Approximate values from a learned model for possibly hypothetical materials (not first-principles results)

Compound  Space group  Case  Functional  Work function Φ [eV]
Ga8Co3CuAu  P21/m  (001) surface  ML-r2SCAN  4.49